Estimates, from a fitted model

Columns: ML-estimated relative permittivity; ML-estimated band gap energy [eV]
Gd2BaO4 20.8 4.9
SmTlMo2O8 14.0 3.3
Sr6Gd2Ti4O17 62 3.7
Tl3PS3 24.2 2.0
Be0.49Mg0.51O (space group #225) 9.4 8.5
B1.96Cr0.04O3 (space group P3121) 4.71 3.7
Sr2Cu(AsO4)2 (space group #12) 7.5 2.9
Nb2CdO6 25.4 3.7
Ca0.2Sr0.8O 14.9 5.6
Pb0.96Ge0.04Te 401 0.30
SrCu2Ge2O7 8.4 2.7
BaCe0.97O2.925Y0.03 27.5 4.0
Pb0.9Bi0.1Se (space group #225) 271 0.13
YNbBr8 6.6 2.3
Sr2CdGa6Ge2O16 10.6 4.4
Cs3NbO4 8.7 4.8
YOsO4Br 9.9 1.4
CaEr2O4 20.0 5.5
Na2GeAs2 (space group #72) 13.2 1.3
K2Ti2Si4O13 10.0 4.0
AgTa0.57Nb0.43O3 412 2.8
Rb2ZnTeBr8 8.0 2.6
LiMgAs0.8P0.2O4 7.5 6.0
K0.81Rb1.19SO4 6.5 7.5
Al0.87B0.13N 9.7 5.8
La3Rh4As3O18 13.2 2.3
Sr3CaLaNb3O13 39.1 4.1
PrBa2TaO6 40.3 4.3
KNdS4 10.0 2.4
YNb2O5F3 21.6 3.8
Mg0.4Ca0.6Ti2O5 25.0 3.3
PbTi0.65Sn0.35O3 (space group #99) 590 3.5